Machine-learning estimates, not calculations

We ran estimated r2SCAN+rVV10 on Fm-3m LiF(100) on Fm-3m CeO2(110) and found that its W_sep is 0.64 J/m².
When a Sr2ZnN2(001)/NdSF(001) junction is calculated with estimated r2SCAN+rVV10, the W_sep is 0.98 J/m².
We ran estimated r2SCAN+rVV10 on Fm-3m Co2MnSn(110) on Fm-3m TiN(100) and found that its W_sep is 2.25 J/m².
We ran estimated r2SCAN+rVV10 on Pm-3m ZrIr3(100) on Pm-3m TiIr3(110) and found that its W_sep is 5.68 J/m².